triclinic C$_{26}$H$_{30}$P$_{12}$Se$_8$ (P$\bar{1}$)
functional: ML-HSE
estimated energy band gap: 2.47 eV

rhombohedral calcium europium telluride CaEuTe$_2$ (R$\bar{3}$m)
functional: ML-HSE
estimated energy band gap: 1.35 eV

triclinic Ba$_2$GeSe$_5$Tl$_2$ (P$\bar{1}$)
functional: ML-GW (G0W0 from HSE06)
estimated energy band gap: 2.64 eV

orthorhombic lanthanum beryllium hydride LaBe$_3$H$_9$ (C222$_1$)
functional: ML-HSE
estimated energy band gap: 4.26 eV